Machine-learning estimates, not calculations

A germanium-for-aluminum substitution paired with a lutetium-for-aluminum substitution (Ge(Al)–Lu(Al)) in wurtzite AlN (P6₃mc) was studied in ML-DFT-HSE06, where its pairing energy (energy released on pairing) for Ge(Al)• + Lu(Al)× -> (Ge(Al)–Lu(Al))• equals 0.02 eV.
An iron-for-hafnium substitution paired with a nitrogen-for-oxygen substitution (Fe(Hf)–N(O)) in HfZrO₄ (Pc) (an ordered alloy) was studied in estimated DFT-HSE06, where its pairing energy (energy released on pairing) for Fe(Hf)× + N(O)••••• -> (Fe(Hf)–N(O))••••• equals 1.6 eV.
A molybdenum-for-boron substitution paired with a silicon-for-boron substitution (Mo(B)–Si(B)) in c-BN was studied in ML-predicted DFT-HSE06, where its pairing energy (energy released on pairing) for neutral defects equals 1.91 eV.
An arsenic-for-silicon substitution paired with a strontium-for-silicon substitution (As(Si)–Sr(Si)) in α-quartz SiO₂ (P3₂21) was studied in ML-predicted DFT-HSE06, where its pairing energy (energy released on pairing) for As(Si)• + Sr(Si)× -> (As(Si)–Sr(Si))• equals 1.11 eV.
Within surrogate DFT-HSE06, an arsenic-for-carbon substitution paired with an interstitial chlorine atom (As(C)–Clᵢ) in 4H-SiC (P6₃mc) is found to have a pairing energy (energy released on pairing) for neutral defects of 2.03 eV.
A germanium-for-gallium substitution paired with a tantalum-for-indium substitution (Ge(Ga)–Ta(In)) in CuAu-I ordered InGaAs₂ (an ordered alloy) was studied in ML-estimated DFT-HSE06, where its pairing energy (energy released on pairing) for neutral defects equals 0.02 eV.
Ta on Mo's site next to interstitial F in 2H-MoS2 (P63/mmc) was studied in ML-DFT-HSE06, where its pairing energy (energy released on pairing) for Ta(Mo)′ + Fᵢ′ + h⁺ -> (Ta(Mo)–Fᵢ)′ equals 0.05 eV.
A beryllium-for-hafnium substitution paired with an oxygen-on-silicon antisite (Be(Hf)–O(Si)) in zircon-type HfSiO₄ was studied in ML-predicted DFT-HSE06, where its pairing energy (energy released on pairing) for Be(Hf)′′ + O(Si)′ -> (Be(Hf)–O(Si))′′′ equals 0.24 eV.
Within surrogate DFT-HSE06, Ta on Zn's site next to interstitial Fe in zinc-blende ZnSe (F-43m) is found to have a pairing energy (energy released on pairing) for Ta(Zn)• + Feᵢ•• -> (Ta(Zn)–Feᵢ)••• of -0.64 eV.
Zr on Hf's site next to interstitial Ni in monoclinic HfO2 (P21/c) was studied in ML-predicted DFT-HSE06, where its pairing energy (energy released on pairing) for neutral defects equals 0.11 eV.
Within estimated DFT-HSE06, an aluminum-for-zinc substitution paired with an interstitial carbon atom (Al(Zn)–Cᵢ) in zinc-blende ZnTe is found to have a pairing energy (energy released on pairing) for Al(Zn)• + Cᵢ′′ -> (Al(Zn)–Cᵢ)′ of 1.19 eV.
Ga on Si's site next to Ti on Si's site in β-Si3N4 (P63/m) was studied in ML-estimated DFT-HSE06, where its pairing energy (energy released on pairing) for Ga(Si)× + Ti(Si)× -> (Ga(Si)–Ti(Si))× equals 0.04 eV.